Surrogate-model predictions

crystal, theory, remark, work of interfacial separation [J/m^2]
tetragonal Ta2Si(112)/hexagonal SrAg5(0001), surrogate r2SCAN+rVV10, -, 2.61
α-Tl(10-11)/cubic CaO(100), surrogate r2SCAN+rVV10, this method failed a lab check: work of separation, 0.51
P-6m2 TaN(11-20) on Cmmm CdUO4(010), surrogate r2SCAN+rVV10, this method failed a lab check: work of separation, 2.2
Pm-3m TiIr3(100) on I4/mmm TiGa3(101), surrogate r2SCAN+rVV10, -, 4.78